Surrogate-model predictions

Formula & Theory & Remark & Work of separation W$_{sep}$ [J/m2] \\
\hline
RuAl(110)–Si-terminated Mo$_{5}$Si$_{3}$(110) (W5Si3 type) interface & ML-predicted r²SCAN+rVV10 & this method has passed no lab check, and failed one on pairs that react & 3.96 \\
Imma BaAg2(011) on Pm-3m ScAl3(111) & ML-predicted r²SCAN+rVV10 & - & 1.47 \\
Pm-3m YPt3(100) on P-6m2 MoP(0001) & ML-predicted r²SCAN+rVV10 & - & 5.24 \\
Ti$_{3}$InN(110) on Sr$_{2}$NBr(10-14) & ML-predicted r²SCAN+rVV10 & this method failed a lab check: work of separation & 1.93 \\